Machine-learning estimates, not calculations

We ran ML-predicted DFT (r2SCAN) on Si migration by the vacancy mechanism in Al2O3 (C2/m) (θ-phase, on O's site, paired with a vacancy of O, charge -2) and found that its migration barrier is 4.29 eV.